Compound	Space group	Case	Functional	Remark	Transition level above valence band (0/-1) [eV]
Ca₂Li₄MgN₆Si₂	C2/m, #12	Cr dopant on a Mg site (CrMg)	ML-DD-RSH-CAM	further charges may be stable	5.12